Machine-learning estimates (not simulated directly):

Task: estimate the ML-r2SCAN result for ScP5 (P21/m) (at 300 K).
Answer: phonon thermal conductivity of the isotopically pure crystal 10 W/(m K)